interface between WRh3 and SiGe(110) by ML-r2SCAN with HSE06 band edges (remark: this method failed a lab check) → barrier height Φ_Bn 0.76 eV
Sc6La2Pt [Immm] by ML-DFT (r2SCAN) → ω_p 1.51 eV
Bi2HgS4 [C2/m], S_Hg defect by ML-hybrid DFT (HSE06) (remark: further charges may be stable) → (+/0) level relative to the valence band maximum 0.69 eV
YSb gate on a-Al2O3 by ML-DFT (r2SCAN) (remark: a learned potential made the glass) → unrelaxed work of adhesion 1.55 J m⁻²
AgGa5Al2 [P1] by ML-DFT (r2SCAN) → ΔE_f 0.09 eV atom⁻¹
RbAgCuBr6 [Cm] by ML-r2SCAN+rVV10 → hole effective mass m_h* 1.38 m_e
CaAl2O4 [Cmcm], Ca vacancy by ML-hybrid DFT (HSE06) (remark: further charges may be stable) → (+/0) level relative to the valence band maximum 0.75 eV
Ni2IrCu [Cmmm], (001) surface by ML-RPBE → H adsorption energy (RPBE) -0.42 eV
ordered ZnSe0.25S0.75 [Pmn21] by ML-r2SCAN+rVV10 → bulk modulus 78 GPa
PrGeF7 [P21/c] by ML-DFT (r2SCAN) → low-frequency dielectric constant 6.47
amorphous Sr17Sb7Se76 by ML-r2SCAN with HSE06's shift (remark: a learned potential made the glass; this method failed a lab check) → predicted Tauc optical gap 1.56 eV
Ba8RhIn2 [I4/mmm] by ML-DFT (r2SCAN) → shear modulus of elasticity 7.7 GPa
largely disordered NiPb gate on a-Al2O3 by ML-DFT (r2SCAN) (remark: a learned potential made the glass; this method failed a lab check) → effective workfunction Φ_eff 4.08 eV
AgGeSiP3 [Cm], Zn_i defect by an ML model of the study of a defect (r2SCAN, against HSE06's band edges) (remark: further charges may be stable) → formation energy of the defect with the Fermi level at mid-gap, under growth conditions that favour it 2.69 eV
Zn3Bi2P2O9F6 [P3m1] by ML-r2SCAN+rVV10 → predicted energy gap 3.29 eV
NiAl(110) on TiSi2(111) (C54 structure) by ML-r2SCAN+rVV10 (remark: this method failed a lab check) → W_sep 2.50 J m⁻²